Estimates for ideal, clean interfaces

Q: What does estimated r2SCAN+rVV10 give for Pm-3m TbHg(100) on I-42d MgGeP2(001) (remark: this method failed a lab check: work of separation)?
A: The work of separation W$_{sep}$ is 2.9 J m-2.

Task: estimate the estimated r2SCAN+rVV10 result for Nb$_5$N$_6$(0001) grown on NbSe$_2$(0001).
Answer: work of separation W$_{sep}$ 2.2 J m-2

Task: estimate the estimated r2SCAN+rVV10 result for I4/mcm W5Si3(101) on P4/mmm TiAl(101).
Answer: work of separation W$_{sep}$ 4.2 J m-2

Task: estimate the estimated r2SCAN+rVV10 result for Pm-3m SrZrO3(100) on Fm-3m CrN(100).
Answer: work of separation W$_{sep}$ 2.5 J m-2

Task: estimate the estimated r2SCAN+rVV10 result for TaP(001) grown on InGaAs$_2$(001) [zincblende (100)] (remark: this method failed a lab check: work of separation).
Answer: work of separation W$_{sep}$ 3.1 J m-2

Task: estimate the estimated r2SCAN+rVV10 result for Ba$_2$ZnN$_2$(001) grown on NaF(100).
Answer: work of separation W$_{sep}$ 0.4 J m-2

Q: What does estimated r2SCAN+rVV10 give for Ru(10$\bar{1}$1) grown on La$_2$O$_2$Se(0001) (remark: this method failed a lab check: work of separation)?
A: The work of separation W$_{sep}$ is 1.5 J m-2.

Q: What does estimated r2SCAN+rVV10 give for Ag$_2$F(10$\bar{1}$0) grown on rhombohedral InSe(0001) (remark: this method failed a lab check: work of separation)?
A: The work of separation W$_{sep}$ is 0.5 J m-2.

Task: estimate the estimated r2SCAN+rVV10 result for DyCl$_3$(010) grown on La$_2$Si$_2$O$_7$(001).
Answer: work of separation W$_{sep}$ 0.4 J m-2

Task: estimate the estimated r2SCAN+rVV10 result for Lu(0001) grown on TaAs$_2$(10$\bar{1}$).
Answer: work of separation W$_{sep}$ 3.2 J m-2

Task: estimate the estimated r2SCAN+rVV10 result for I4/mcm Mo5Ge3(110) on P42/n Nb3Si(110).
Answer: work of separation W$_{sep}$ 4.9 J m-2

Task: estimate the estimated r2SCAN+rVV10 result for Mo$_2$N(001) grown on FeSe$_2$(101) (remark: this method failed a lab check: work of separation).
Answer: work of separation W$_{sep}$ 2 J m-2

Q: What does estimated r2SCAN+rVV10 give for LaCuO$_3$(01$\bar{1}$2) grown on YI$_3$(0001) (remark: this method failed a lab check: work of separation)?
A: The work of separation W$_{sep}$ is 0.3 J m-2.

Task: estimate the estimated r2SCAN+rVV10 result for P-6m2 NbN(10-12) on R3m RbIO3(11-20) (remark: this method failed a lab check: work of separation).
Answer: work of separation W$_{sep}$ 4.6 J m-2

Task: estimate the estimated r2SCAN+rVV10 result for P4/mmm BaNb4O6(001) on P-3m1 Ge2As2Te5(0001) (remark: this method failed a lab check: work of separation).
Answer: work of separation W$_{sep}$ 0.7 J m-2

Q: What does estimated r2SCAN+rVV10 give for Li$_3$Sb(110) grown on BP(110)?
A: The work of separation W$_{sep}$ is 1.1 J m-2.

Q: What does estimated r2SCAN+rVV10 give for Ba(110) on HfO2(111) (baddeleyite structure) (remark: this method failed a lab check: a work of adhesion's change between two substrates)?
A: The work of separation W$_{sep}$ is 0.9 J m-2.

Q: What does estimated r2SCAN+rVV10 give for NbIr$_3$(100) grown on Sr$_2$TiO$_4$(001) (remark: this method failed a lab check: work of separation)?
A: The work of separation W$_{sep}$ is 2.5 J m-2.

Task: estimate the estimated r2SCAN+rVV10 result for ScPd$_3$(100) grown on PtSb(10$\bar{1}$0).
Answer: work of separation W$_{sep}$ 2.4 J m-2

Q: What does estimated r2SCAN+rVV10 give for LaCu$_2$(10$\bar{1}$0) grown on CuInSe$_2$(110) (remark: this method failed a lab check: work of separation)?
A: The work of separation W$_{sep}$ is 1.9 J m-2.

Task: estimate the estimated r2SCAN+rVV10 result for ZrMo$_2$(111) grown on Pt$_3$Si(11$\bar{1}$).
Answer: work of separation W$_{sep}$ 5.4 J m-2

Q: What does estimated r2SCAN+rVV10 give for Fm-3m Pt(110) on Pnma Cs2S(001) (remark: this method failed a lab check: work of separation)?
A: The work of separation W$_{sep}$ is 1.3 J m-2.

Q: What does estimated r2SCAN+rVV10 give for F-43m InP(100) on I4/m Ba2CaWO6(110)?
A: The work of separation W$_{sep}$ is 1.3 J m-2.

Task: estimate the estimated r2SCAN+rVV10 result for MgCl$_2$(0001) grown on Ba$_3$P$_4$(100).
Answer: work of separation W$_{sep}$ 0.2 J m-2

Q: What does estimated r2SCAN+rVV10 give for Cu$_3$VSe$_4$(110) grown on GaAs(110)?
A: The work of separation W$_{sep}$ is 0.8 J m-2.

Task: estimate the estimated r2SCAN+rVV10 result for B$_6$P(10$\bar{1}$1) grown on cubic HfO$_2$(110).
Answer: work of separation W$_{sep}$ 1.7 J m-2

Q: What does estimated r2SCAN+rVV10 give for As$_2$Se$_3$(010) grown on RbErS$_2$(10$\bar{1}$4)?
A: The work of separation W$_{sep}$ is 0.3 J m-2.

Task: estimate the estimated r2SCAN+rVV10 result for MgB$_2$(10$\bar{1}$0) grown on CaBr$_2$(010) (remark: this method failed a lab check: work of separation).
Answer: work of separation W$_{sep}$ 0.6 J m-2

Task: estimate the estimated r2SCAN+rVV10 result for AuZn(100) grown on Cu(100).
Answer: work of separation W$_{sep}$ 2.9 J m-2

Task: estimate the estimated r2SCAN+rVV10 result for Cr$_3$C$_2$(001) grown on PdS$_2$(001) (remark: this method failed a lab check: work of separation).
Answer: work of separation W$_{sep}$ 2.4 J m-2

Q: What does estimated r2SCAN+rVV10 give for Fm-3m Th(100) on I4/mmm TiH2(112)?
A: The work of separation W$_{sep}$ is 2 J m-2.

Task: estimate the estimated r2SCAN+rVV10 result for WS$_2$(0001) grown on Al$_4$C$_3$(0001).
Answer: work of separation W$_{sep}$ 0.4 J m-2